Surrogate-model predictions for possibly hypothetical materials (not first-principles results)

Q: What does ML-r2SCAN, quasi-harmonic to first order give for Zr₂Ge (P6̄2m, No. 189)?
A: The r2SCAN-calculated average linear thermal expansivity at room temperature is 8 ppm/K.

Task: estimate the ML-DFT (r2SCAN) result for KLiSi₁₀O₂₁ (P2/c, No. 13).
Answer: average linear thermal expansion coefficient at room temperature 6 ppm/K

Q: What does ML-DFT (r2SCAN) give for La3Al5O12 (Ia-3d)?
A: The average linear thermal expansion coefficient at room temperature is 7 ppm/K.

Task: estimate the ML-DFT (r2SCAN) result for AsTeSe (Pm, No. 6).
Answer: average linear thermal expansion coefficient at room temperature 19 ppm/K

Task: estimate the ML-DFT (r2SCAN) result for Y₂BC₂ (I4/mmm, No. 139).
Answer: average linear thermal expansion coefficient at room temperature 7 ppm/K

Q: What does ML-r2SCAN+rVV10, quasi-harmonic to first order give for Y₆Ge₂As₃Te (C2/m, No. 12)?
A: The r2SCAN-calculated average linear thermal expansivity at room temperature is 10 ppm/K.

Q: What does ML-DFT (r2SCAN) give for C₉H₂₂ClNO₆ (P1̄, No. 2)?
A: The average linear thermal expansion coefficient at room temperature is 26 ppm/K.

Q: What does ML-r2SCAN, quasi-harmonic to first order give for ZnAl2O4 (I-4)?
A: The r2SCAN-calculated average linear thermal expansivity at room temperature is 2 ppm/K.

Task: estimate the ML-r2SCAN+rVV10, quasi-harmonic to first order result for HgWS2 (P-6m2).
Answer: r2SCAN-calculated average linear thermal expansivity at room temperature 12 ppm/K

Q: What does ML-r2SCAN, quasi-harmonic to first order give for S₆Mg₂₃Bi (Fm3̄m, No. 225)?
A: The r2SCAN-calculated average linear thermal expansivity at room temperature is 19 ppm/K.

Q: What does ML-r2SCAN, quasi-harmonic to first order give for Hf₂Ru₅PtB (Cm, No. 8)?
A: The r2SCAN-calculated average linear thermal expansivity at room temperature is 7 ppm/K.

Q: What does ML-DFT (r2SCAN) give for magnesium germanium nitride (MgGeN₂) (Pna2₁, No. 33)?
A: The average linear thermal expansion coefficient at room temperature is 4 ppm/K.

Task: estimate the ML-DFT (r2SCAN) result for Sr₆GeO₈ (Fm3̄m, No. 225).
Answer: average linear thermal expansion coefficient at room temperature 11 ppm/K

Task: estimate the ML-r2SCAN, quasi-harmonic to first order result for CaNiBi (Pnma).
Answer: r2SCAN-calculated average linear thermal expansivity at room temperature 17 ppm/K

Q: What does ML-DFT (r2SCAN) give for Li2SnO3 (C2/c)?
A: The average linear thermal expansion coefficient at room temperature is 20 ppm/K.

Task: estimate the ML-r2SCAN, quasi-harmonic to first order result for AgZn₃Al (Cm, No. 8).
Answer: r2SCAN-calculated average linear thermal expansivity at room temperature 22 ppm/K